# Surrogate-model predictions for real and hypothetical materials

## Mn3Pd4 (C2/m)
ML-r2SCAN results
density of electronic states at ε_F: 0.329 per eV per atom

## LaZn (Pm-3m)
ML-r2SCAN results
density of electronic states at ε_F: 0.99 per eV per atom

## CaAg8Pd3 (R3m)
ML-r2SCAN results
density of electronic states at ε_F: 0.293 per eV per atom

## Au2Ag4Zn3Sn (P-4m2)
ML-r2SCAN results
density of electronic states at ε_F: 0.273 per eV per atom

## CaAgZn5 (P-4m2)
ML-r2SCAN results
density of electronic states at ε_F: 0.385 per eV per atom

## HfSiAuGa (F-43m)
ML-r2SCAN results
density of electronic states at ε_F: 0.340 per eV per atom

## FeZr2Mn9 (C2)
ML-r2SCAN results
density of electronic states at ε_F: 0.701 per eV per atom

## BaGaCu8Ag (P1)
ML-r2SCAN results
density of electronic states at ε_F: 0.355 per eV per atom